Task: estimate the ML-r2SCAN+rVV10 result for monoclinic La4GePTe2 in #10.
Answer: lowest plasmon 1.0 eV

Q: What does ML-DFT (r2SCAN) give for orthorhombic Zr2Zn2Ga in #65?
A: The lowest plasmon is 15.3 eV.

Q: What does ML-DFT (r2SCAN) give for rhombohedral Cu4Zn2In in #166?
A: The lowest plasmon is 12.3 eV.

Q: What does ML-DFT (r2SCAN) give for monoclinic Ga4Cu8Ir3Rh in #6?
A: The lowest plasmon is 16.9 eV.